Properties of SePtO3
ML-estimated static relative permittivity: 8.5
Properties of CoGdO3
ML-estimated melting temperature T_m: 1900 kelvins
Properties of Ba2PN3
ML-estimated energy gap: 3.13 electron volts
Properties of Cd0.84Be0.024Hg0.016Mg0.12Se
ML-estimated heat conductivity: 2.63 W/mK
Properties of Sc(AuNi)6
ML-estimated Debye temperature: 262 K
Properties of SrSi0.34Ge0.66
ML-estimated thermionic work function: 1.3 eV
Properties of ZrHf6B13
ML-estimated bulk modulus: 236 GPa
Properties of Ga3H2CSeO8
ML-estimated atomic volume: 11.6 Å³ per atom